Surrogate-model predictions

Within ML-predicted HSE, Nb_Ga–Cu_i in zinc-blende GaSb in No. 216 is found to have a binding energy (positive if they attract) (between neutral defects) of 0.19 eV.
C on Hf's site next to S on O's site in monoclinic HfO2 in P21/c was studied in estimated HSE, where its binding energy (positive if they attract) (C_Hf(-2) + S_O(0) → C_Hf–S_O(-2)) equals 2.27 eV.
Within ML-predicted HSE, Sc_Sn–F_i in tetragonal rutile SnO2 is found to have a binding energy (positive if they attract) (Sc_Sn(0) + F_i(+1) → Sc_Sn–F_i(+1)) of 1.04 eV.
Cl_O–Cr_i in α-Al2O3 in No. 167 was studied in ML-predicted HSE (remark: shallow levels aren't counted), where its transition level above valence band (+2/+1) equals 4.7 eV.
C_As–Sn_B in cubic BAs was studied in surrogate HSE, where its binding energy (positive if they attract) (C_As(-1) + Sn_B(+1) → C_As–Sn_B(0)) equals 1.19 eV.
Cr migration by the interstitial mechanism in InGaAs2 in P-4m2 (ordered zinc-blende, charge +2) was studied in ML-estimated r²SCAN, where its migration barrier equals 0.6 eV.
B_N–Ti_B in zinc-blende BN was studied in surrogate HSE (remark: shallow levels aren't counted), where its transition level above valence band (0/-1) equals 3.1 eV.
La_Zr–Zn_Hf in ordered Hf0.5Zr0.5O2 in No. 7 (an ordered alloy) was studied in ML-HSE, where its binding energy (positive if they attract) (La_Zr(0) + Zn_Hf(+1) → La_Zr–Zn_Hf(+1)) equals 1.19 eV.
Within estimated HSE, a vacancy of O next to interstitial Na in alpha-quartz SiO2 in P3221 is found to have a binding energy (positive if they attract) (v_O(0) + Na_i(+1) → v_O–Na_i(+1)) of -0.02 eV.
Ga_C–H_i in 4H-SiC was studied in surrogate HSE, where its binding energy (positive if they attract) (between neutral defects) equals 2.71 eV.
Within ML-HSE, the B–vacancy pair moving on the Si sublattice in Si in No. 227 (diamond-cubic, doubly negative) is found to have a migration barrier of 2.2 eV.
Within ML-HSE, Sb_C–Cl_i in diamond (C) is found to have a binding energy (positive if they attract) (Sb_C(+1) + Cl_i(+1) → Sb_C–Cl_i(+2)) of -0.95 eV.
Within estimated HSE, La on Ga's site next to Li on Ga's site in wurtzite GaN in P63mc (remark: shallow levels aren't counted) is found to have a transition level above valence band (0/-1) of 0.9 eV.
Hf_Ga–Vac_In in InGaZnO4 (indium gallium zinc oxide) in No. 10 (an ordered alloy) was studied in surrogate HSE, where its binding energy (positive if they attract) (between neutral defects) equals 2.05 eV.
Within surrogate r²SCAN, Mg migration by the vacancy mechanism in Ge in Fd-3m (diamond-cubic, on Ge's site, paired with a vacancy of Ge, charge -3) is found to have a migration barrier of 1.14 eV.
Interstitial C next to interstitial vanadium (V, which isn't a vacancy) in zinc-blende InP in F-43m was studied in surrogate HSE (remark: shallow levels aren't counted), where its transition level above valence band (0/-1) equals 1.33 eV.
F_Se–Li_W in 2H-WSe2 was studied in surrogate HSE (remark: shallow levels aren't counted), where its transition level above valence band (-2/-3) equals 1.19 eV.
Al_Ti–Mo_Ti in anatase (TiO2) was studied in ML-predicted HSE (remark: shallow levels aren't counted), where its transition level above valence band (+2/+1) equals 0.57 eV.
Migration of the Re interstitial in Cu2O (copper oxide) in No. 224 (cuprite, triply positive) was studied in surrogate r²SCAN, where its migration barrier equals 1.08 eV.
Re_Mg–F_i in periclase (MgO) was studied in surrogate HSE (remark: shallow levels aren't counted), where its transition level above valence band (0/-1) equals 5.27 eV.
Lu_Zr–Sn_Zr in monoclinic ZrO2 was studied in surrogate HSE (remark: shallow levels aren't counted), where its transition level above valence band (0/-1) equals 0.65 eV.
Within estimated HSE, B_Al–Ga_O in rhombohedral LaAlO3 in No. 167 is found to have a binding energy (positive if they attract) (B_Al(0) + Ga_O(+3) → B_Al–Ga_O(+3)) of 2.05 eV.
Within ML-predicted r²SCAN, the Se–vacancy pair moving on the Te sublattice in ZnTe (zinc telluride) in No. 216 (zinc-blende, net charge 0) is found to have a migration barrier of 2.01 eV.
B_Si–N_Si in zinc-blende Si0.5Ge0.5 (an ordered alloy) was studied in ML-estimated HSE, where its binding energy (positive if they attract) (B_Si(-1) + N_Si(-1) → B_Si–N_Si(-2)) equals -0.23 eV.